Learned estimates of DFT results for real and hypothetical materials (not simulated directly)

* Sr2CrO2(OH)2 (R-3m): ML-HSE06 formation energy -2.14 eV per atom
* CoRu2 (I41/amd), neutral Co vacancy, Co-rich: ML-r2SCAN formation energy 1.94 eV
* ScGa3O6 (Ia-3): ML-r2SCAN hole mass 3.8 m_e
* TiAl(101) on BaWO4(101) (scheelite structure): ML-r²SCAN+rVV10 with HSE06 band edges electron barrier 1.33 eV
* BeGeAsP (Cc), Be vacancy: an ML model of the study of a defect (r²SCAN, against HSE06's band edges) (remark: further charges may be stable) defect's formation energy in mid-gap, under the growth that favours it 2.07 eV
* Sr3Al3Ge2SbO14 (P321), N on O's site: ML-r²SCAN with HSE06 band edges (remark: further charges may be stable) transition level above valence band (+1/0) 1.34 eV
* largely disordered IrTa/a-Al2O3 gate stack: ML-r2SCAN (remark: a learned potential made the glass) unrelaxed work of separation 3.57 J/m²
* (102) Li2Mo5Se12 surface (P2): ML-r²SCAN+rVV10 surface energy 0.74 J/m²
* TiAl3 on Si(110), with segregated Au: ML-r²SCAN with HSE06 band edges (remark: this method failed a lab check) electron barrier 0.49 eV
* (201) aluminium arsenite surface (Pnma): ML-r²SCAN+rVV10 surface energy 0.54 J/m²
* a-Hf0.59Nb0.21Ge0.2O2.1: ML-r²SCAN+rVV10 (remark: a learned potential made the glass) density 7.19 g/cm³
* Ti0.69Ga0.06Sb0.25 metallic glass: ML-r2SCAN (remark: a learned potential made the glass) static dielectric constant 18.2
* Sr3MgGe5O14 (P321): ML-r2SCAN predicted band gap 3.92 eV
* CsIn2AgSe4 (C2/m): ML-r²SCAN+rVV10 bulk modulus 26.2 GPa
* amorphous As84Mg16 oxide: an ML model of a learned potential density 3.47 g/cm³
* Cr4Se3O3 (R3): ML-r2SCAN shear modulus 56 GPa
* TiAl3 on SiGe(110): ML-r²SCAN with HSE06 band edges (remark: this method failed a lab check) electron barrier 0.54 eV
* Pb4GeTeS4 (R3m): ML-r²SCAN+rVV10 predicted band gap 0.60 eV
* amorphous zirconium barium hafnium oxynitride (Ba/(Zr+Ba+Hf) = 0.32, Hf/(Zr+Ba+Hf) = 0.32, N/(N+O) = 0.47): ML-r2SCAN (remark: a learned potential made the glass) static dielectric constant 19.7
* (110) HfPdPtIn surface (F-43m): ML-RPBE adsorption energy of H by RPBE -0.31 eV
* Sr4Nb2WO12 (R-3): ML-r2SCAN electronic permittivity 4.41
* Sn8H9SeOS (P-1): ML-r²SCAN+rVV10 electron effective mass 0.54 electron masses
* monolayer PtS2 on ZrSiTe: ML-r²SCAN+rVV10 with HSE06 band edges (remark: this method failed a lab check) electron barrier 0.83 eV
* Rh(001) on AlN(11−20) (wurtzite structure): ML-r²SCAN+rVV10 with HSE06 band edges electron barrier 3.32 eV
* Ag3VSe3Te (R3m), interstitial Te: ML-r²SCAN+rVV10 with HSE06 band edges (remark: further charges may be stable) transition level above valence band (0/-1) 0.92 eV
* NbB2Ru3Pt4W6 (C2/m): ML-r2SCAN mean linear thermal expansion at 300 K 6.3 ppm/K
* Na2NO4·H2O (P21): ML-r2SCAN static dielectric constant 5.17
* Sc2PdPtAu (P4/mmm): ML-r2SCAN formation energy -0.97 eV per atom
* (001) KGeTaO5 surface (P-1): ML-r²SCAN+rVV10 ionization energy 5.98 eV
* Sb3Zr/a-ZrO2 gate stack: ML-r2SCAN (remark: a learned potential made the glass; this method failed a lab check) effective work function 4.25 eV
* CsRbSi4O9 (P-4m2): ML-r2SCAN shear modulus 40.5 GPa
* amorphous As13Sb6Se75Te6: ML-r²SCAN+D3 (remark: a learned potential made the glass) predicted gap without tail states 1.35 eV